| Compound | Space group | Method | m$_{e}$* [m_e] |
|---|---|---|---|
| InZrF$_{5}$ | C2/c | ML-r²SCAN | 2.76 |
| SnO(CeO$_{4}$) | Pna2$_{1}$ | ML-r2SCAN+U | 37 |
| GdB$_{2}$O$_{4}$F | P2$_{1}$/c | ML-r²SCAN | 48 |
| LaAsP | P2$_{1}$/c | ML-r²SCAN | 0.42 |